Estimates for ideal, clean interfaces

* P4/mbm Nb3Si2(100) on P213 RuSi(100): ML-r2SCAN+rVV10 (remark: this method failed a lab check: work of separation) work of separation 4.35 J/m²
* aluminum arsenide (110) [F$\bar{4}$3m] on lithium orthoniobate (110) [I$\bar{4}$3m]: ML-r2SCAN+rVV10 work of separation 0.84 J/m²
* Fm-3m VH2(111) on P6/mmm YSi2(11-20): ML-r2SCAN+rVV10 work of separation 1.6 J/m²
* lanthanum oxysulfide (0001) [P$\bar{3}$m1] on indium phosphide (111)B [F$\bar{4}$3m]: ML-r2SCAN+rVV10 work of separation 0.86 J/m²
* niobium-germanium (111) [Pm$\bar{3}$n] on tin disulfide (0001) [P$\bar{3}$m1]: ML-r2SCAN+rVV10 (remark: this method failed a lab check: work of separation) work of separation 3.46 J/m²
* Hf$_{5}$Ge$_{3}$ (10$\bar{1}$0) [P6$_{3}$/mcm] on BST50 (100) [I4mm] [perovskite (110)]: ML-r2SCAN+rVV10 (remark: this method failed a lab check: work of separation) work of separation 2.62 J/m²
* P42/mnm SnO2(110) on F-43m SiGe(110): ML-r2SCAN+rVV10 work of separation 2.21 J/m²
* lanthanum chromite (110) [Pnma] on ZnPdF$_{6}$ (01$\bar{1}$2) [R$\bar{3}$]: ML-r2SCAN+rVV10 work of separation 1.38 J/m²
* YCo$_{5}$ (0001) [P6/mmm] on LaPd$_{3}$ (100) [Pm$\bar{3}$m]: ML-r2SCAN+rVV10 work of separation 3.59 J/m²
* bismuth (01$\bar{1}$2) [R$\bar{3}$m] on lutetium nitride (100) [Fm$\bar{3}$m]: ML-r2SCAN+rVV10 (remark: this method failed a lab check: work of separation) work of separation 0.88 J/m²
* RbLaO$_{2}$ (0001) [R$\bar{3}$m] on AgCu$_{2}$PS$_{4}$ (010) [Pmn2$_{1}$]: ML-r2SCAN+rVV10 work of separation 0.3 J/m²
* scandium diboride (0001) [P6/mmm] on CaZn$_{2}$As$_{2}$ (0001) [P$\bar{3}$m1]: ML-r2SCAN+rVV10 (remark: this method failed a lab check: work of separation) work of separation 2.2 J/m²
* Cm AlGa3N4(010) [wurtzite (11-20)] on Pbcm TlF(100): ML-r2SCAN+rVV10 work of separation 0.59 J/m²
* Ba$_{3}$SnO (111) [Pm$\bar{3}$m] on niobium arsenide (103) [I4$_{1}$md]: ML-r2SCAN+rVV10 work of separation 1.66 J/m²
* Fm-3m Co2FeSi(100) on Cmcm ScGe2(010): ML-r2SCAN+rVV10 work of separation 3.73 J/m²
* magnesium diboride (10$\bar{1}$1) [P6/mmm] on mercury polonide (100) [Fm$\bar{3}$m]: ML-r2SCAN+rVV10 work of separation 1.67 J/m²
* SrGa$_{4}$ (101) [I4/mmm] on SnSb$_{2}$Te$_{4}$ (0001) [R$\bar{3}$m]: ML-r2SCAN+rVV10 (remark: this method failed a lab check: work of separation) work of separation 0.81 J/m²
* PrPt$_{2}$ (111) [Fd$\bar{3}$m] on barium nickelate (10$\bar{1}$0) [P6$_{3}$/mmc]: ML-r2SCAN+rVV10 (remark: this method failed a lab check: work of separation) work of separation 3.4 J/m²
* thallium (10$\bar{1}$0) [P6$_{3}$/mmc] on tantalum ditelluride (20$\bar{1}$) [C2/m]: ML-r2SCAN+rVV10 work of separation 0.67 J/m²
* P-3m1 Pr2O2Se(01-11) on P-3m1 SrZn2P2(10-11): ML-r2SCAN+rVV10 work of separation 1.09 J/m²
* potassium (110)/lanthanum oxide (0001): ML-r2SCAN+rVV10 (remark: this method failed a lab check: a work of adhesion's change between two substrates) work of separation 0.38 J/m²
* PtCoO$_{2}$ (11$\bar{2}$0) [R$\bar{3}$m] on tantalum arsenide (001) [I4$_{1}$md]: ML-r2SCAN+rVV10 work of separation 4.7 J/m²
* Ba$_{3}$SnO (110) [Pm$\bar{3}$m] on titanium trialuminide (112) [I4/mmm]: ML-r2SCAN+rVV10 work of separation 0.94 J/m²
* hafnium (0001) [P6$_{3}$/mmc] on RuAl$_{2}$ (001) [Fddd]: ML-r2SCAN+rVV10 (remark: this method failed a lab check: work of separation) work of separation 3.92 J/m²